Machine-learning estimates, not calculations

- baddeleyite (ZrO2), S-on-O substitution immediately neighbouring an interstitial Li atom: ML-HSE06 binding energy for S_O(0) + Li_i(0) → S_O–Li_i(0) 0.27 eV
- α-quartz SiO2, nearest-neighbour configuration of an interstitial Cu atom and a single O vacancy: surrogate HSE06 E_B (neutral) 1.78 eV
- zinc-blende AlAs in F-43m, vacancy left by a missing Al atom directly beside the Al monovacancy: ML-HSE06 (remark: shallow levels aren't counted) transition level above valence band (+1/0) 0.12 eV
- Hf0.5Zr0.5O2 in hafnia's polar orthorhombic form, with Hf and Zr in alternate (001) planes, interstitial hydrogen next to an extra, interstitial lithium atom: ML-HSE06 binding energy (positive if they attract) (between neutral defects) 2.93 eV
- germanium, interstitial Mn next to interstitial Na: ML-estimated HSE06 (remark: shallow levels aren't counted) ε(+1/0) above the valence band maximum 0.73 eV
- zinc-blende InP, complex of a Ga atom occupying a P site and Sn replacing an In atom: ML-estimated HSE06 fixed-charge binding energy (q = +2) 0.04 eV
- wurtzite AlN, Fe on Al's site next to Zr on Al's site: surrogate HSE06 (remark: shallow levels aren't counted) energy of the +1/0 transition above the valence band top 2.61 eV
- SiC, Cr on the C site paired with a C vacancy, q = +1, 4H: surrogate HSE06 long-range migration barrier 4.95 eV
- corundum (Al2O3), manganese at an aluminum site beside beryllium replacing an aluminum atom: surrogate HSE06 pair binding energy for a Fermi level at mid-gap -0.29 eV
- silicon, Ag_Si-Sn_Si pair: ML-predicted HSE06 (remark: shallow levels aren't counted) ε(0/-1) − E_V 0.77 eV
- hexagonal La2O3 in P-3m1, Ga_La-Ge_La complex: surrogate HSE06 binding energy (attraction positive) for Ga_La(0) + Ge_La(+1) → Ga_La–Ge_La(+1) 0.38 eV
- CuAu-I ordered InGaAs2, Si-on-In substitution and the F-on-As substitution side by side, an ordered alloy: ML-estimated HSE06 energy gain upon F_As(0) + Si_In(+1) → F_As–Si_In(+1) 0.52 eV
- β-Ga2O3, Cu_i-Ga_i complex: ML-predicted HSE06 binding energy of the complex formed via Cu_i(+2) + Ga_i(+3) → Cu_i–Ga_i(+5) -1.46 eV
- zinc-blende GaP, first-neighbour pair formed by one Sc atom in place of a host Ga atom and interstitial C: ML-estimated HSE06 (remark: shallow levels aren't counted) charge transition level (+1/0) below the conduction band minimum 1.67 eV
- rutile SnO2, substitutional Y on the Sn site directly beside Ag substituting for Sn: estimated HSE06 binding energy with the Fermi level at the conduction band's bottom -1.06 eV
- C in Fd-3m, first-neighbour pair formed by one Li atom in an interstitial position and interstitial K: ML-predicted HSE06 reaction energy gain for K_i(+1) + Li_i(0) → K_i–Li_i(+1) 1.03 eV
- c-BAs, Cl at a site normally held by As immediately neighbouring As occupying one B site: ML-HSE06 pair binding energy at total charge +2 0.97 eV
- monoclinic HfO2 in P21/c, nearest-neighbor pair of tin on the hafnium site and nitrogen at an oxygen site: ML-HSE06 (remark: shallow levels aren't counted) transition level for -1/-3 relative to the VBM 4.99 eV
- fluorite CaF2, nearest-neighbour pair of an interstitial Cr atom and the Ti-on-Ca substitution: surrogate HSE06 binding energy with the Fermi level at mid-gap 0.21 eV
- hafnon, HfSiO4, complex of a Fe atom occupying a Si site and Si replacing a Hf atom: ML-predicted HSE06 stabilization energy of the pair in Fe_Si(-2) + Si_Hf(-2) → Fe_Si–Si_Hf(-4) -0.37 eV
- wurtzite ZnO, La_Zn-V_Zn complex: ML-estimated HSE06 binding energy (positive if they attract) (La_Zn(+1) + v_Zn(0) → La_Zn–v_Zn(+1)) 0.87 eV
- α-SnO, Be substituting for Sn adjacent to Co at an interstitial site: ML-predicted HSE06 neutral binding energy 1.6 eV
- h-BN, vacancy on the N sublattice as a nearest neighbour of W occupying one B site: ML-predicted HSE06 charge-conserving binding energy for W_B(+1) + v_N(0) → W_B–v_N(+1) 4.21 eV
- anatase TiO2, Sr on Ti's site next to a vacancy of Ti: ML-predicted HSE06 (remark: shallow levels aren't counted) -4/-6 charge-state transition energy above the VBM 2.14 eV